interface of Ga0.3125In0.6875P with Ge grown on GaAs(001) by ML-HSE06 + SOC (remark: this method failed a lab check) -> hole barrier from the first layer into the second -0.9 eV
interface of Ga0.0625In0.9375As with Al0.5625In0.4375As grown on InAs(001) by ML-HSE06 + SOC (remark: this method failed a lab check) -> hole barrier from the first layer into the second 0.1 eV
interface of Al0.8125In0.1875As with ZnSe grown on Zn0.375Mg0.625Se(001) by ML-HSE06 + SOC (remark: this method failed a lab check) -> hole barrier from the first layer into the second 0.5 eV
In0.8125Al0.1875As0.5Sb0.5/In0.5Ga0.5As on In0.875Ga0.125Sb(001) by ML-HSE06 + SOC (remark: this method failed a lab check) -> hole barrier from the first layer into the second -0.1 eV